Machine-learning estimates, not calculations

formula & method & remark & result \\
\hline
hexagonal BaAgP(11-20)/rhombohedral RbLaS2(0001) stack & ML-estimated r²SCAN+rVV10 & - & work of separation (WoS) 0.5 J/m² \\
I4/mmm MoSi2(001) on F-43m ZnSe(100) & ML-estimated r²SCAN+rVV10 & this method failed a lab check: work of separation & work of separation (WoS) 0.9 J/m² \\
R-3m RbSmO2(10-14) on P-3m1 La2O2Se(01-11) & ML-estimated r²SCAN+rVV10 & - & work of separation (WoS) 0.8 J/m² \\
P2$_{1}$/c La$_{2}$SiO$_{5}$(100)/P4$_{2}$/nmc HfO$_{2}$(001) interface & ML-estimated r²SCAN+rVV10 & - & work of separation (WoS) 1.6 J/m² \\
P4/mbm Mo3B2(110) on I4/mcm Ta2Ni(110) & ML-estimated r²SCAN+rVV10 & - & work of separation (WoS) 6 J/m² \\
Sr(001) on MgWO4(−111) (wolframite structure) & ML-estimated r²SCAN+rVV10 & this method failed a lab check: a work of adhesion's change between two substrates & interfacial cleavage energy 1.4 J/m² \\
Pm-3m SrTl(100) on Fm-3m LiF(100) & ML-estimated r²SCAN+rVV10 & this method failed a lab check: work of separation & work of separation (WoS) 0.5 J/m² \\
fluorite-type CdF$_{2}$(111) with an Ir(001) overlayer & ML-estimated r²SCAN+rVV10 & this method failed a lab check: a work of adhesion's change between two substrates & interfacial cleavage energy 0.9 J/m² \\